A fitted model's guesses for known or invented materials (not simulated directly).

We ran ML-r²SCAN on NaCdBSe3 [P-1] and found that its m_h is 1.21 m_0.